Estimates for ideal, clean interfaces

P-3m1 Ti2O(0001) on P63/mmc NiSb(10-10) by ML-r²SCAN+rVV10 → interface separation energy 2.96 J/m^2
cubic ZrN(100)/cubic SrHg(100) junction by ML-r²SCAN+rVV10 → interface separation energy 1.39 J/m^2